Calculated results with some random noise added

* diamond cubic Si (Fd-3m), complex of Au occupying one Si site and substitutional Sn on the Si site at nearest-neighbour separation: approximate HSE06 pair binding energy at total charge -1 0.36 eV
* baddeleyite-type HfO2, Mg on Hf's site next to Si on Hf's site: approximate HSE06 (remark: the host may rearrange around Mg_Hf–Si_Hf(0)) binding energy for Mg_Hf(0) + Si_Hf(0) → Mg_Hf–Si_Hf(0) 1.17 eV